Machine-learning estimates for known or invented materials (not calculations).

ML-r²SCAN+rVV10 shifted to the HSE06 gap run on monoclinic C13H16InBrO2 in C2/c, #15 finished: n(0) = 1.74